These calculated values have been blurred a little, so none is exact.

The approximate r²SCAN value of the upper-bound estimate of the three-dimensional migration energy barrier for antimony hopping between interstitial positions in alumina (Al2O3) (C2/m, no. 12, θ-phase, net charge +5) is about 3.80 eV.
Note that the approximate r²SCAN energy barrier for three-dimensional migration for nitrogen hopping between interstitial positions in silicon (Si) (singly negative) is 0.47 eV.
With exchange and correlation described by approximate r²SCAN, the solute-vacancy binding energy (positive when binding is favorable) for Zn migration by the vacancy mechanism in Ir (Fm-3m, fcc, on Ir's site, paired with a vacancy of Ir) is 0.0 eV.
With approximate r2SCAN with HSE06 band edges, the n-type barrier height for Y3Au2 on SiGe(001) (remark: this method failed its lab check) is -0.06 eV.
Approximate r²SCAN puts the shift in band alignment of Si0.5Ge0.5 with respect to silicon for an interstitial oxygen impurity at the film-substrate interface of Si0.5Ge0.5 on Si(111) (1.95×10¹⁴ per cm²) (remark: the alloy is an ordered stand-in) at about -0.02 eV.
Approximate r2SCAN+rVV10 with HSE06 band edges | Pn-3m SiC2N4(110) on P-43m Cu3NbSe4(110) | valence band step from Cu3NbSe4 to SiC2N4 | about -3.0 eV
At the approximate r²SCAN level, the energy of the As-site substitutional defect in the fourth atomic layer on the GaAs side, relative to the primary interface site for C in place of As at the interface of In0.25Ga0.75As on GaAs(001) (1.56×10¹⁴ per cm²) is 0.03 eV.
If you need the (+1/-1) charge transition level above the VBM for Si(B) in boron nitride (BN) (F-43m, no. 216), approximate HSE06 gives 5.44 eV.
In approximate r²SCAN, the E_form(vacancy) associated with V(Ru)-mediated Ni(Ru) diffusion in ruthenium (Ru) is 3.09 eV.
